4H-SiC–a-Mg0.8Ga0.2O1.1 interface by ML-r²SCAN with hybrid band edges (remark: a learned potential made the glass; this method failed a lab check) => conduction band offset (Mg0.8Ga0.2O1.1 relative to 4H-SiC) -0.40 eV
InAlAs2–a-BLaO3 interface by ML-r²SCAN with hybrid band edges (remark: a learned potential made the glass; this method failed a lab check) => conduction band offset (BLaO3 relative to InAlAs2) 2.44 eV
GaN–a-Pr0.8Si0.2O1.6 interface by ML-r²SCAN with hybrid band edges (remark: a learned potential made the glass; this method failed a lab check; 4f levels left out) => conduction band offset (Pr0.8Si0.2O1.6 relative to GaN) 1.99 eV
GaN–a-Sn0.6Hf0.4O2 interface by ML-r²SCAN with hybrid band edges (remark: a learned potential made the glass; this method failed a lab check) => conduction band offset (Sn0.6Hf0.4O2 relative to GaN) -0.27 eV
Si–a-Si0.8Ba0.2O1.8 interface by ML-r²SCAN with hybrid band edges (remark: a learned potential made the glass; this method failed a lab check) => conduction band offset (Si0.8Ba0.2O1.8 relative to Si) 2.32 eV
GaN–a-Sm0.9P0.1O1.6 interface by ML-r²SCAN with hybrid band edges (remark: a learned potential made the glass; this method failed a lab check; 4f levels left out) => conduction band offset (Sm0.9P0.1O1.6 relative to GaN) 1.71 eV
AlGaAs2–a-HfO1.71N0.19 interface by ML-r²SCAN with hybrid band edges (remark: a learned potential made the glass; this method failed a lab check) => conduction band offset (Hf1O1.71N0.19 relative to AlGaAs2) 1.14 eV
single-layer MoS2–a-Dy0.7Si0.3O1.65 interface by ML-r²SCAN with hybrid band edges (remark: a learned potential made the glass; this method failed a lab check; 4f levels left out) => conduction band offset (Dy0.7Si0.3O1.65 relative to MoS2) 3.30 eV
SiGe3–a-MnO2 interface by ML-r²SCAN with hybrid band edges (remark: a learned potential made the glass; this method failed a lab check) => conduction band offset (MnO2 relative to SiGe3) 0.58 eV
4H-SiC–a-LaO0.6N0.6 interface by ML-r²SCAN with hybrid band edges (remark: a learned potential made the glass; this method failed a lab check) => conduction band offset (La1O0.6N0.6 relative to 4H-SiC) -0.72 eV
GaAs–a-Al0.8Sc0.2O1.5 interface by ML-r²SCAN with hybrid band edges (remark: a learned potential made the glass; this method failed a lab check) => conduction band offset (Al0.8Sc0.2O1.5 relative to GaAs) 2.35 eV
GaN–a-Al0.5Y0.5O1.29N0.14 interface by ML-r²SCAN with hybrid band edges (remark: a learned potential made the glass; this method failed a lab check) => conduction band offset (Al0.5Y0.5O1.29N0.14 relative to GaN) 1.76 eV